Note: every value here is a machine-learned estimate of the named method's result; none was calculated or measured. Some random noise has been added.

The ML-estimated r2SCAN prediction for the segregation energy (best interface site versus semiconductor bulk, negative values favour pile-up) of an interface between Nb3Sn (relaxed from COD 1523423) and Si(001) containing the F interstitial (remark: an idealized interface) is about -1.4 eV.
Question: For germanium containing interstitial Mo and the La_Ge substitutional defect as nearest neighbours, what is the defect-pair binding energy (all species neutral, positive for attraction) in ML-estimated HSE06? Answer: about 2.09 eV.
In this work, the relaxed work of adhesion for the Cr(110)/Ta-ended tungsten carbide-type TaN(0001) interface after the addition of B at an areal density of 2.7 nm^-2 (remark: this method has passed no lab check, and failed one on pairs that react) at the ML-estimated r2SCAN+rVV10 level is about 5.2 J/m2.
With the ML-estimated r2SCAN functional, the solute segregation energy (energy with the dopant at its preferred interface site less that with it in the semiconductor) for Bi on the Si sublattice at the interface between MoN (rock salt) and Si(110) (remark: an idealized interface) works out to -0.4 eV.
For tungsten carbide-type MoC(10-10) covered first with 4.9e14 O atoms per square centimetre and then with Re(0001) (remark: this method has passed no lab check, and failed one on pairs that react), the relaxed adhesion energy (work per area to split the interface, minimized over which surface keeps the impurity) expected from ML-estimated r2SCAN+rVV10 is 2.8 J/m2.
We report the ML-estimated HSE06 defect binding energy (pair and separate parts all uncharged, positive means bound) for N occupying one S site in the first coordination shell of substitutional Br on the S site in WS2 (P63/mmc) as 1.6 eV.
Note on substitutional B on the Si site placed at the Ir-on-SiGe(110) interface (remark: an idealized interface): best-site segregation energy (interface minus semiconductor interior) with ML-estimated r2SCAN is about -0.8 eV.
ML-estimated r2SCAN | a single Zn interstitial sitting between the amorphous PrYO3 film and the Ge(001) surface (remark: an idealized interface; a learned potential made the glass) | interfacial dopant segregation energy | -1.2 eV
With the ML-estimated r2SCAN functional, the segregation energy (energy change on moving the dopant from inside the semiconductor to its most stable interface site) for Zr at an interstitial site at the interface of Si(110) with an overlayer of Ti3Pt5 (remark: an idealized interface) works out to -3.0 eV.
Modelling an interface between amorphous Ta0.7La0.3O2.2 and Si(001) containing the Te_Si substitutional defect (remark: an idealized interface; a learned potential made the glass) with ML-estimated r2SCAN, one finds that the interfacial segregation energy is about -2.30 eV.
The ML-estimated r2SCAN prediction for the relaxed adhesion energy (work per area to split the interface, minimized over which surface keeps the impurity) of a layer of Mo(110) on a substrate of LaAlO3(10-14) (rhombohedral perovskite structure) with Zr at a dose of 6.2e14 cm^-2 sandwiched between them (remark: not checked against measurements) is 1.42 J/m2.
If ML-estimated r2SCAN is used for one C atom in an interstitial position at the interface between Cr3Si and SiGe(001) (remark: an idealized interface), the resulting solute segregation energy (energy with the dopant at its preferred interface site less that with it in the semiconductor) is -2.58 eV.
For the interface segregation energy of the Fe_i defect at the interface between Ir and Si(111) (remark: an idealized interface), ML-estimated r2SCAN yields -1.8 eV.
Property: binding energy (neutral pair relative to its separate neutral parts, positive if bound); system: the H-on-Si substitution and Sb substituting for Ge side by side in SiGe, ordered as zinc blende (the real alloy is random); ML-estimated HSE06 value: 1.96 eV.
The ML-estimated r2SCAN+rVV10 prediction for the relaxed separation energy per unit area of Ru-ended RuSi(111) (caesium chloride structure) coated with TiN(001), with H at an areal density of 13.0 nm^-2 at the boundary (remark: this method has passed no lab check, and failed one on pairs that react) is about 1.3 J/m2.
